crystalline AlCr gate electrode on amorphous SiO2; ML-r2SCAN (remark: a learned potential made the glass); unrelaxed work of separation 1.10 J/m²